Output of a DFT surrogate for materials that may not exist (not calculations):

La2InNi4Ge2 in No. 12
functional: ML-r²SCAN
imaginary part of the dielectric constant due to interband transitions at 0.75 eV: 42.6